Learned estimates of DFT results for materials that may not exist (not first-principles results)

ML-r2SCAN predicts that the monoclinic VCo4Ga (310) surface (C2/m) has a workfunction of 4.7 eV.
ML-rev-vdW-DF2 predicts that monoclinic Zr3S2 (Pm) has an estimated VBM–CBM gap of 0.0 eV.
ML-r2SCAN gives Gd3Np2Ga9Ni2Sn4 (R3m) a plasma frequency ωp of 2.2 eV.
ML-r2SCAN gives orthorhombic Ba4AlSb3 (Pmm2) a plasma frequency ωp of 0.8 eV.
ML-r2SCAN+rVV10 with HSE06 band edges predicts that Fm-3m RbCl(110) on P63/mmc InSe(0001) has a valence band step from InSe to RbCl of -1.5 eV.
ML-HSE06 + SOC predicts that the interface of AlSb with Al0.875In0.125Sb, coherently strained to (110)-oriented AlAs0.25Sb0.75 (remark: this method failed a lab check) has a valence band step from In0.125Al0.875Sb to AlSb of -0.1 eV.
ML-r2SCAN gives the tetragonal Cd2SiSe2S2 (101) surface (I-42m) a r2SCAN Ead(OOH) of 4.1 eV.
ML-r2SCAN gives GaN(0001) contacted by Ti3Pt5 an interface energy per unit area of 1.4 J/m².
ML-r2SCAN+rVV10 with HSE06 band edges predicts that the Na(110)/HfSiO4(101) interface has an Ec − EF at the interface of 2.3 eV.
ML-HSE06, on the structure from r2SCAN+U predicts that tetragonal MgNiO2 (P4/mmm) has an optical dielectric constant of 4.0.
ML-r2SCAN+rVV10 gives non-crystalline 31TiO2-25SiO2-25ZrO2-19HfO2 (mol%) (remark: a learned potential made the glass) an energy of formation ΔEf of -3.4 eV atom⁻¹.
ML-r2SCAN with HSE06 band edges predicts that F vacancy in CaHf2F10 (C2/c) (remark: further charges may be stable) has an E(0/1-) - E_VBM of 8.2 eV.